All results below come from a machine-learned surrogate that estimates what the named method would give; none is a calculation or measurement. Some random noise has been added.

The value we adopt for the ML-HSE06 E_bind (neutral pair from neutral constituents, energy released on pairing) of a complex of substitutional yttrium and a zinc interstitial defect in Si-I is 2.5 eV.
In the case of phosphorus substituting for Ge at the plane of contact between Mo3Si and Ge(001) (remark: an idealized interface), the interface segregation energy (lowest-energy interface site minus semiconductor bulk site) from ML-r²SCAN is -1.84 eV.
Next is Al on Si's site next to Ge on Si's site in diamond cubic Si (Fd-3m), where ML-HSE06 puts the binding energy (positive if they attract) (between neutral defects) at about 0.22 eV.
Estimated interface segregation energy (referenced to the dopant inside the semiconductor, negative if the best interface site attracts it) for an interstitial palladium atom placed at the LaCu2-on-SiGe(001) interface (remark: an idealized interface) (ML-r²SCAN): -2.5 eV.
In the ML-r²SCAN+rVV10 description of Rh(111) deposited over 7.7 atoms of hydrogen per square nanometre on α-silicon nitride-structured Si3N4(0001) (remark: this method failed its lab check), the interfacial work of separation is 1.54 J/m².
For nickel at an interstitial site at the interface between Re and Si(111) (remark: an idealized interface), the segregation energy per dopant atom expected from ML-r²SCAN is -1.77 eV.
